Rough figures, taken from calculations and perturbed at random

Nb on Hf's site next to interstitial H in monoclinic HfO2 (space group P21/c) was studied in approximate HSE06, where its (0/-) level's depth below the conduction band minimum equals 1.51 eV.